Predictions of a model fitted to DFT for materials that may not exist (not first-principles results).

When HfBaSi₃O₉ in P-6c2, no. 188 (at a temperature of 300 K) is calculated with ML-r²SCAN, the frequency at 50% cumulative lattice thermal conductivity is 49.2 cm^-1. When C₇H₆NNaO₃S₂ in P2₁2₁2₁, no. 19 is calculated with ML-r2SCAN+rVV10 shifted to the HSE06 gap, the refractive index at 589 nm is 1.91. We ran ML-r2SCAN+rVV10 shifted to the HSE06 gap on TaCuCaS₄ in P2₁/m, no. 11 and found that its V-number is 8.9. We ran ML-r²SCAN on InPd₆La₂ in R-3m, no. 166 and found that its ε″ (interband, 0.75 eV) is 29.9. When Mg₆La₅Ba in Cmmm, no. 65 is calculated with ML-r²SCAN, the longitudinal wave velocity is 3.61 km s⁻¹. We ran ML-r2SCAN+rVV10 on BeCd6NiTe8 in P-43m and found that its F_vib(50 K) is 21.3 meV atom⁻¹. We ran ML-r2SCAN+rVV10 with HSE06 band edges on the Cmcm ZrGe₂(010)/R-3m SrCN₂(01-12) contact (remark: this method failed a lab check) and found that its p-type Schottky barrier height is 3.29 eV. We ran ML-r2SCAN+rVV10 shifted to the HSE06 gap on Rb2HfCl2F4 in I4/mmm and found that its refractive index along the c axis at 589 nm is 1.60.